## amorphous As13Ge34Si11Se42
an ML model of a learned potential results
mass density: 4.29 g cm⁻³

## Pm-3m ScPt3(110) on R-3 CaPdF6(01-12)
ML-r2SCAN+rVV10 with HSE06 band edges results
remark: this method failed a lab check
n-type barrier height: 0.79 eV

## YNaSi (P-62m)
ML-r2SCAN results
bulk modulus B_0: 54 GPa

## Zn3MgTe4 (I-42m), (102) surface plane
ML-r2SCAN+rVV10 results
IP: 5.60 eV

## Ir8Co4Ga8V (R3m)
ML-r2SCAN results
formation energy from the elements: -0.37 eV/atom

## MnTiF6·5H2O (C2)
ML-r2SCAN+U+rVV10 results
remark: without LO-TO splitting
highest phonon wavenumber at q = 0 (without LO–TO splitting): 3775 cm^-1

## IrOs3Si4 (R3)
ML-r2SCAN results
ω_p: 2.43 eV

## monolayer phosphorene on CuZn(110)
ML-r2SCAN+rVV10 results
W_ad (unrelaxed): 1.00 J/m²

## Y6PSe3Te2 (C2/m)
ML-r2SCAN results
bulk modulus B_0: 75 GPa

## Sr2Ni3Al9 (C2/c)
ML-PBEsol results
ρ(300 K): 23.5 μΩ cm

## AlRhSc (Cmmm), (511) surface plane
ML-r2SCAN results
surface energy per unit area: 1.61 J/m²

## Au2Ge9Pb2 (P2221)
ML-HSEsol results
estimated bandgap: 0.06 eV